According to ML-r²SCAN+rVV10, a PbS(110) (Fm-3m)/In4Sn3O12(001) (P-1) stack, coincidence cell 2 has an interface dipole of -0.65 eV.